Approximate values: calculated results with some random noise added.

Evaluating the unrelaxed work of separation for MnSb on amorphous Al2O3 (remark: a learned potential made the glass) with approximate r2SCAN meta-GGA gives about 0.1 J/m².
The approximate r2SCAN meta-GGA result for the migration barrier (in all three dimensions) of Sn_i migration in corundum alumina (charge state +4) (remark: 1 of the search's elastic bands or relaxations gave no result, which could hide a lower path; In r2SCAN a form with the displaced host atom further from the guest, or the host further rearranged, lies up to 0.4 eV below the lowest compact form) is about 3.62 eV.
Property: hole barrier from the lower sheet into the upper; system: PdSe2 on WSSe (remark: this method failed a lab check: barrier for holes); approximate r2SCAN+rVV10 with HSE06 band edges value: 0.72 eV.
With exchange and correlation described by approximate PBE0, the binding energy (positive if they attract) (In_Ga(0) + Li_Ga(-1) → In_Ga–Li_Ga(-1)) for the In_Ga–Li_Ga pair in monoclinic gallium oxide is -0.10 eV.
With approximate r2SCAN meta-GGA, the lowest energy found relative to the nearest pair (charge +1, 5.23 Å apart) for Al on Y's site next to F on O's site in cubic Y2O3 (Ia-3) is 0.32 eV.
For the unrelaxed work of separation of Co on top of ZrO2 (remark: a learned potential made the glass), approximate r2SCAN meta-GGA yields 2.2 J/m².
Within the approximate HSE06 hybrid DFT approximation, the transition level below conduction band (+1/-1) for the B_Si–N_O pair in hafnon (hafnium silicate) (remark: B_Si–N_O(+1) has rearranged away from the named sites) takes the value 5.13 eV.
Modelling H_i migration in zircon-type ZrSiO4 (charge state +1) with approximate r2SCAN meta-GGA, one finds that the upper bound on the migration barrier (in all three dimensions) is 0.63 eV.
Q: What is the approximate r2SCAN+rVV10 with HSE06 band edges hole barrier from the lower sheet into the upper for 1L-ZrS2/1L-Mo0.5W0.5Se2 (remark: this method failed a lab check: barrier for holes)? A: 1.73 eV.
For As on Ga's site next to As on Ga's site in zinc-blende GaAs (F-43m), the approximate HSE06 hybrid DFT transition level above valence band (+3/+2) is -0.37 eV.
Here the segregation energy per defect for the Σ9(114) Mo GB interstitially co-doped with O (position 1) and C (position 3) is given by approximate r2SCAN (VASP, on a learned potential's structure, cutoff ev: 450, mesh ang: 32, semicore: True) as -2.24 eV.
If approximate HSE06 hybrid DFT is used for Y on Hf's site next to a vacancy of O in HfO2 (Pca21), the resulting metastable transition level below conduction band (-2/-3) is about 0.67 eV.
For the shift of the electron barrier for the In-doped Si0.5Ge0.5/a-Ti0.50(Si,Ge)0.50 junction (wide sample 9, dopant on Si site 2 in plane 1, next to 1 Ti + 1 Ge + 3 Si), the approximate r2SCAN (Ansatz, unrelaxed) value is about 0.03 eV.
The approximate r2SCAN meta-GGA value of the valence band offset (Si0.5Ge0.5 less Ge) for the Si0.5Ge0.5-on-Ge(001) heterojunction (remark: the alloy is an ordered stand-in) is -0.13 eV.
For a Σ5(210) grain boundary in Ir with substitutional Cl at the loose site, the segregation energy per defect at the approximate r2SCAN (Ansatz, on a learned potential's structure, mesh ang: 24) level of theory is -2.34 eV.
Estimated binding energy (positive if they attract) (C_Al(+1) + C_O(+2) → C_Al–C_O(+3)) for the C_Al–C_O pair in corundum (alumina) (remark: a level of C_Al–C_O may be missing) (approximate r2SCAN meta-GGA): 3.76 eV.
The entry for the F_O–V_Ti pair in rutile titanium dioxide (remark: sensitive to the host's soft mode; F_O–v_Ti can rearrange into a lower defect) records the approximate r2SCAN meta-GGA lowest energy found relative to the nearest pair (charge -3, 3.49 Å apart) as 0.7 eV.
